Surrogate-model predictions

| Crystal | Space group | Case | Method | Binding energy (attraction positive) for K_Hf(-1) + C_i(+4) → K_Hf–C_i(+3) [eV] |
|---|---|---|---|---|
| HfO2 | Pca21 | K at a Hf site next to interstitial C | ML-estimated HSE06 | 1.56 |